Estimated by a model fitted to DFT

Task: estimate the estimated r²SCAN+rVV10 result for TiPtSn(110) [F4̄3m] with a Cu(111) [Fm3̄m] overlayer (remark: this method failed a lab check: work of separation).
Answer: work per unit area to separate the interface into two free surfaces 3 J/m^2

Q: What does estimated r²SCAN+rVV10 give for K₃AuO(110) [Pm3̄m] with a TeO₃(011̄2) [R3̄c] overlayer?
A: The work per unit area to separate the interface into two free surfaces is 1.7 J/m^2.